According to ML-HSE, Ge2SbAs3 (P3m1) has a predicted band gap of 0.06 eV.
At the ML-r²SCAN level, the (001) facet of MnCo2Si3 (#65) shows an adsorption energy of N by r2SCAN of -0.27 eV.
At the ML model of the study of a defect (r²SCAN, against HSE06's band edges) level, Cu on Te's site in Ag3SbTe4 (Pmn21) (remark: further charges may be stable) shows a defect's formation energy in mid-gap, under the growth that favours it of 1.47 eV.
According to ML-r²SCAN, the (01-14) facet of Ni5Co7 (#164) has a work function of 4.97 eV.
At the ML model of a learned potential level, amorphous gallium-arsenic-tellurium-selenium (19 at.% Ga, 39 at.% As, 14 at.% Te and 28 at.% Se) shows a density of 4.77 g/cm³.
According to ML-r²SCAN+rVV10, the (101) facet of Li2CdSnTe4 (#82) has a surface energy of 0.40 J/m².
At the ML-r²SCAN level, PuNbO4 (#15) shows a predicted band gap of 0.65 eV.
According to ML-r²SCAN+rVV10 with HSE06 band edges, InF3(0001) [R-3c] contacted by SrPd2(111) [Fd-3m] (remark: this method failed a lab check) has an electron barrier of 0.03 eV.